Surrogate-model predictions

Task: estimate the ML-predicted r²SCAN+rVV10 result for the LaRh2(100)/thallium indium disulfide (10-10) interface (remark: this method failed a lab check: work of separation).
Answer: work of interfacial separation 1.57 J/m²

Task: estimate the ML-predicted r²SCAN+rVV10 result for the Pd3Sn(100)/fcc cobalt(100) interface.
Answer: work of interfacial separation 3.64 J/m²

Q: What does ML-predicted r²SCAN+rVV10 give for the scandium arsenide (100)/VFeSb(100) interface (remark: this method failed a lab check: work of separation)?
A: The work of interfacial separation is 2.65 J/m².

Task: estimate the ML-predicted r²SCAN+rVV10 result for the rubidium auride (110)/copper tantalum telluride (110) interface.
Answer: work of interfacial separation 1.02 J/m²

Task: estimate the ML-predicted r²SCAN+rVV10 result for the nickel antimonide (10-10)/AgScO2(01-12) interface (remark: this method failed a lab check: work of separation).
Answer: work of interfacial separation 0.55 J/m²

Task: estimate the ML-predicted r²SCAN+rVV10 result for Cmc21 HfGeTe4(010) on Fm-3m Na2S(110).
Answer: work of interfacial separation 0.24 J/m²

Q: What does ML-predicted r²SCAN+rVV10 give for the SrPd2(111)/lead(111) interface?
A: The work of interfacial separation is 1.69 J/m².

Q: What does ML-predicted r²SCAN+rVV10 give for zirconium(0001)/B-ended aluminium diboride-structured niobium diboride (0001) (remark: this method has passed no lab check, and failed one on pairs that react)?
A: The work of separation (WoS) is 7.1 J/m².